Calculated results with some random noise added

Crystal	Symmetry	System	Method	Result
monoclinic HfO2	P21/c	Ba on Hf's site next to W on Hf's site	approximate hybrid DFT (HSE06)	E$_{bind}$ (isolated defects minus complex) for (Ba$_{\mathrm{Hf}}$-W$_{\mathrm{Hf}}$) (q = -2) from Ba$_{\mathrm{Hf}}$ (q = -2) + W$_{\mathrm{Hf}}$ (q = 0) 0.16 eV
B1 magnesium monoxide	-	Mg vacancy defect adjacent to Ga replacing Mg	approximate hybrid DFT (HSE06)	E$_{bind}$ (isolated defects minus complex) for (Ga$_{\mathrm{Mg}}$-Vac$_{\mathrm{Mg}}$) (q = -1) from Ga$_{\mathrm{Mg}}$ (q = +1) + Vac$_{\mathrm{Mg}}$ (q = -2) 1.1 eV